Machine-learning estimates, not calculations

TaN (space group P-6m2), C_Ta–V_Ta complex, WC-type
functional: ML-estimated r2SCAN
rate-limiting migration barrier: 3.81 eV

fluorite CaF2, Ga_Ca-Ga_Ca complex
functional: ML-estimated HSE06
binding energy for Ga_Ca(-1) + Ga_Ca(+1) → Ga_Ca–Ga_Ca(0): 1.37 eV

HfZrO4 (space group Pc), nearest-neighbor pair of a Si_O substitution and a copper atom occupying a zirconium site, an ordered alloy
functional: surrogate HSE06
remark: shallow levels aren't counted
+5/+4 charge-state transition energy above the VBM: 1.4 eV

cubic BAs, substitutional Cu on the B sublattice next to a Zr atom occupying a B site
functional: ML-predicted HSE06
binding energy with the Fermi level at the valence band's top: 0.24 eV

β-Ga2O3 (space group C2/m), N substituting for O directly beside one K atom in an interstitial position
functional: ML-estimated HSE06
remark: shallow levels aren't counted
transition level above valence band (+1/0): 1.93 eV

diamond cubic Si, substitutional tellurium impurity complexed with an interstitial vanadium atom
functional: surrogate hybrid DFT (HSE06)
binding energy (positive if they attract) (Fermi level at the conduction band's bottom): 0.98 eV

α-Al2O3, C at a site normally held by O with one O atom in place of a host Al atom as its nearest neighbour
functional: surrogate HSE06
remark: shallow levels aren't counted
distance of the +1/0 level below the conduction band: 4.51 eV

baddeleyite (ZrO2), nearest-neighbour configuration of Al at a site normally held by Zr and the Si-on-Zr substitution
functional: surrogate HSE06
binding energy (positive if they attract) (between neutral defects): 0.79 eV

wurtzite ZnO, C_O-C_O pair
functional: estimated HSE06
remark: shallow levels aren't counted
ε(+4/+3) − E_V: 0.17 eV

bixbyite Y2O3, In at a site normally held by Y and C at a site normally held by Y on neighbouring sites
functional: ML-estimated HSE06
stabilization energy of the pair in C_Y(+1) + In_Y(0) → C_Y–In_Y(+1): 0.55 eV

monoclinic HfO2 (space group P21/c), complex of interstitial Ni and the P-on-O substitution at nearest-neighbour separation
functional: ML-predicted HSE06
remark: shallow levels aren't counted
thermodynamic charge transition level (+3/+1) from the valence band: 2.15 eV

α-quartz SiO2, interstitial F next to interstitial Na
functional: ML-predicted HSE06
fixed-charge binding energy for F_i(-1) + Na_i(-1) → F_i–Na_i(-2): -0.08 eV